formula	symmetry	theory	remark	estimated E_g [eV]
ErCuGe	P6₃mc	ML-HSE06	4f levels left out	0.00
Li₂GeF₆	P-3m1	ML-HSE06	-	9.05